Estimated by a model fitted to DFT

{"compound": "C2/m Hf2Te(001) on Cmcm TaB(001)", "method": "ML-predicted r2SCAN+rVV10", "work per unit area to separate the interface into two free surfaces [J/m^2]": 2.28}
{"compound": "Cd (0001) bonded to ScB2 (10−11)", "method": "ML-predicted r2SCAN+rVV10", "remark": "this method has passed no lab check, and failed one on pairs that react", "reversible work per unit area to separate the interface into two free surfaces [J/m^2]": 1.56}
{"compound": "P63/mmc Nb4AlC3(0001) on I-42d CuAlTe2(103)", "method": "ML-predicted r2SCAN+rVV10", "remark": "this method failed a lab check: work of separation", "work per unit area to separate the interface into two free surfaces [J/m^2]": 2.49}
{"compound": "bct In (110)/cubic RhSi (100)", "method": "ML-predicted r2SCAN+rVV10", "work per unit area to separate the interface into two free surfaces [J/m^2]": 1.78}
{"compound": "rhombohedral CaCN2 (01-12)/cubic TiPtGe (110)", "method": "ML-predicted r2SCAN+rVV10", "work per unit area to separate the interface into two free surfaces [J/m^2]": 1.17}
{"compound": "orthorhombic TiSi (110)/antifluorite K2S (110)", "method": "ML-predicted r2SCAN+rVV10", "remark": "this method failed a lab check: work of separation", "work per unit area to separate the interface into two free surfaces [J/m^2]": 1.23}
{"compound": "orthorhombic Ta5B6 (010)/tetragonal InGaSb2 (001) [zincblende (100)]", "method": "ML-predicted r2SCAN+rVV10", "remark": "this method failed a lab check: work of separation", "work per unit area to separate the interface into two free surfaces [J/m^2]": 1.78}
{"compound": "Ce (001) bonded to Si-terminated Mo3Si (110)", "method": "ML-predicted r2SCAN+rVV10", "remark": "this method has passed no lab check, and failed one on pairs that react", "reversible work per unit area to separate the interface into two free surfaces [J/m^2]": 3.16}
{"compound": "cubic PdCu3 (110)/tetragonal K2MgH4 (001)", "method": "ML-predicted r2SCAN+rVV10", "remark": "this method failed a lab check: work of separation", "work per unit area to separate the interface into two free surfaces [J/m^2]": 0.91}
{"compound": "cubic MgAu (111)/hexagonal YSi2 (11-20)", "method": "ML-predicted r2SCAN+rVV10", "work per unit area to separate the interface into two free surfaces [J/m^2]": 1.74}
{"compound": "Zr(0001) on GaN(11−20) (wurtzite structure)", "method": "ML-predicted r2SCAN+rVV10", "remark": "this method failed its lab check", "reversible work per unit area to separate the interface into two free surfaces [J/m^2]": 3.18}
{"compound": "cubic PtAl (110)/trigonal SiO2 (10-11)", "method": "ML-predicted r2SCAN+rVV10", "remark": "this method failed a lab check: work of separation", "work per unit area to separate the interface into two free surfaces [J/m^2]": 2.32}
{"compound": "I-4 BAsO4(100) on Fm-3m RbCl(100)", "method": "ML-predicted r2SCAN+rVV10", "work per unit area to separate the interface into two free surfaces [J/m^2]": 0.21}
{"compound": "cubic Ba3SnO (100)/double perovskite Ca3WO6 (010)", "method": "ML-predicted r2SCAN+rVV10", "remark": "this method failed a lab check: work of separation", "work per unit area to separate the interface into two free surfaces [J/m^2]": 1.23}
{"compound": "B2 LiTl (110)/cubic Mo3Si (110)", "method": "ML-predicted r2SCAN+rVV10", "work per unit area to separate the interface into two free surfaces [J/m^2]": 2.56}
{"compound": "γ-Ni (110)/rhombohedral Al2O3 (01-12)", "method": "ML-predicted r2SCAN+rVV10", "remark": "this method failed a lab check: work of separation", "work per unit area to separate the interface into two free surfaces [J/m^2]": 1.56}
{"compound": "delafossite PtCoO2 (0001)/pyrochlore Bi2Ru2O7 (111)", "method": "ML-predicted r2SCAN+rVV10", "work per unit area to separate the interface into two free surfaces [J/m^2]": 3.59}
{"compound": "NaCl-type GdSb (100)/rhombohedral Ti8C5 (0001)", "method": "ML-predicted r2SCAN+rVV10", "work per unit area to separate the interface into two free surfaces [J/m^2]": 2.84}
{"compound": "TiO2 (110) [P42/mnm]/rhombohedral YI3 (0001)", "method": "ML-predicted r2SCAN+rVV10", "work per unit area to separate the interface into two free surfaces [J/m^2]": 0.24}
{"compound": "Pm-3m VRh3(100) on F-43m NbFeSb(100)", "method": "ML-predicted r2SCAN+rVV10", "remark": "this method failed a lab check: work of separation", "work per unit area to separate the interface into two free surfaces [J/m^2]": 4.26}
{"compound": "trigonal Sc2C (0001)/WC-type ZrTe (10-10)", "method": "ML-predicted r2SCAN+rVV10", "work per unit area to separate the interface into two free surfaces [J/m^2]": 2.02}
{"compound": "hexagonal Hf5Ge3 (10-10)/cubic LaAlO3 (110)", "method": "ML-predicted r2SCAN+rVV10", "remark": "this method failed a lab check: work of separation", "work per unit area to separate the interface into two free surfaces [J/m^2]": 2.68}
{"compound": "P-3m1 Pd3P2S8(0001) on Pca21 ZrO2(100)", "method": "ML-predicted r2SCAN+rVV10", "work per unit area to separate the interface into two free surfaces [J/m^2]": 0.2}
{"compound": "Imma BaPbO3(100) on Pna21 BiInO3(010)", "method": "ML-predicted r2SCAN+rVV10", "work per unit area to separate the interface into two free surfaces [J/m^2]": 2.31}